Learned estimates of DFT results for real and hypothetical materials:

Q: What does ML-r2SCAN+rVV10 give for VC(110) (rock salt structure) covered by Cu(111)?
A: The interfacial distance is 1.79 Å.

Q: What does ML-r2SCAN+rVV10 give for MoN(10−11) (δ-MoN structure) covered by Nb(110)?
A: The interfacial distance is 1.71 Å.

Q: What does ML-r2SCAN+rVV10 give for SnO2(110) (rutile structure) covered by Ti(0001)?
A: The interfacial distance is 1.01 Å.

Task: estimate the ML-r2SCAN+rVV10 result for Sn-terminated Ti2SnC(0001) (211 MAX structure) covered by Cr(110).
Answer: interfacial distance 2.35 Å

Task: estimate the ML-r2SCAN+rVV10 result for B-terminated Mo2B(001) (CuAl2 structure) covered by Ir(001).
Answer: interfacial distance 1.41 Å

Q: What does ML-r2SCAN+rVV10 give for MoB2(10−14) (rhombohedral MoB2 structure) covered by Zn(0001)?
A: The interfacial distance is 2.00 Å.

Q: What does ML-r2SCAN+rVV10 give for Mg(0001) on Ta-ended TaN(0001) (ε-TaN structure)?
A: The interfacial distance is 2.21 Å.

Q: What does ML-r2SCAN+rVV10 give for B-terminated YB2(0001) (aluminium diboride structure) covered by Ru(0001)?
A: The interfacial distance is 1.75 Å.

Task: estimate the ML-r2SCAN+rVV10 result for Si2N2O(110) (sinoite structure) covered by W(110).
Answer: interfacial distance 1.96 Å

Q: What does ML-r2SCAN+rVV10 give for V-terminated SrVO3(001) (cubic perovskite structure) covered by Os(0001)?
A: The interfacial distance is 2.04 Å.

Q: What does ML-r2SCAN+rVV10 give for LiTaO3(10−10) (lithium niobate structure) covered by Nb(110)?
A: The interfacial distance is 1.43 Å.

Q: What does ML-r2SCAN+rVV10 give for B-terminated MoB2(0001) (rhombohedral MoB2 structure) covered by CuAu(101)?
A: The interfacial distance is 2.01 Å.

Task: estimate the ML-r2SCAN+rVV10 result for Ti5Si3(10−10) (Mn5Si3 structure) covered by Al(111).
Answer: interfacial distance 1.93 Å

Q: What does ML-r2SCAN+rVV10 give for NiGe(210) (MnP structure) covered by Mo(110)?
A: The interfacial distance is 1.91 Å.

Q: What does ML-r2SCAN+rVV10 give for LaOBr(001) (matlockite structure) covered by Tl(0001)?
A: The interfacial distance is 3.44 Å.

Task: estimate the ML-r2SCAN+rVV10 result for TaN-terminated Ta2N(−12−11) (ε-Fe2N structure) covered by TiAl(101).
Answer: interfacial distance 2.21 Å